Surrogate-model predictions

compound  space group  case  functional  remark  result
beta-trisilicon tetranitride  -  interstitial Mn paired with a N antisite on the Si site (Mn_i–N_Si)  surrogate HSE06  shallow levels aren't counted  (1-/2-) CTL above the VBM 3.55 eV
zircon (ZrSiO4)  -  Sn at the Si position paired with Mg at the Zr position (SnSi–MgZr)  ML-HSE06  -  pair binding energy (neutral defects, energy cost of separating the pair) 0.45 eV
wurtzite zinc monoxide  P63mc, hexagonal  diffusion of the Te_O-Vac_O complex, neutral charge state  ML-r2SCAN  -  migration barrier 2.88 eV
rutile titanium(IV) oxide  -  interstitial C paired with Ga at the Ti position (C_i–Ga_Ti)  ML-HSE06  -  pair binding energy (EF at midgap, energy cost of separating the pair) 0.68 eV
zincblende zinc monosulfide  F-43m, cubic  migration of the Ga interstitial, 1+ charge state  ML-HSE06  -  migration barrier 1 eV
m-hafnium(IV) oxide  -  Te at the O position paired with La at the Hf position (TeO–LaHf)  estimated HSE06  shallow levels aren't counted  (7+/5+) CTL above the VBM 0.39 eV
beta-gallium sesquioxide  C2/m, monoclinic  La at the Ga position paired with In at the Ga position (LaGa–InGa)  ML-predicted HSE06  -  pair binding energy ((In_Ga-La_Ga)¹⁺ from In_Ga⁰ + La_Ga¹⁺, energy cost of separating the pair) 0.01 eV
c-elemental silicon  -  interstitial C paired with a Ru substitutional (C_i–Ru_Si)  ML-HSE06  shallow levels aren't counted  (0/1-) CTL above the VBM 1.1 eV
α-quartz silicon(IV) oxide  -  interstitial Cu paired with As at the O position (Cu_i–As_O)  surrogate HSE06  -  pair binding energy ((As_O-Cu_i)³⁺ from As_O¹⁺ + Cu_i²⁺, energy cost of separating the pair) -0.75 eV
c-boron nitride  -  Mo at the B position paired with Mn at the B position (MoB–MnB)  surrogate HSE06  shallow levels aren't counted  (3+/2+) CTL above the VBM 0.75 eV
4H-carborundum  P63mc, hexagonal  Sn at the C position paired with S at the C position (SnC–SC)  estimated HSE06  shallow levels aren't counted  (1+/0) CTL above the VBM 2.68 eV
ordered Hf0.5Zr0.5O2  Pc, monoclinic  Zr vacancy defect paired with Mg at the Hf position (VZr–MgHf), alloy in an ordered configuration  ML-HSE06  -  pair binding energy ((Mg_Hf-Vac_Zr)¹⁻ from Mg_Hf¹⁻ + Vac_Zr⁰, energy cost of separating the pair) 1.2 eV
In2O3  Ia-3  Ni migration by the interstitial mechanism, bixbyite, charge 0  ML-estimated r2SCAN  -  migration barrier 1 eV
alpha-quartz GeO2  P3121  Mg on Ge's site next to Se on O's site  estimated HSE06  -  pair binding energy (neutral defects, energy cost of separating the pair) 2.81 eV
InGaZnO4 (indium gallium zinc oxide)  P2/m, monoclinic  Zr at the Ga position paired with Cd at the In position (ZrGa–CdIn), alloy in an ordered configuration  ML-estimated HSE06  shallow levels aren't counted  (1+/0) CTL above the VBM 0.29 eV
wurtzite GaN  P63mc  vacancy of N next to interstitial Ga  ML-HSE06  shallow levels aren't counted  (3+/2+) CTL above the VBM 1.19 eV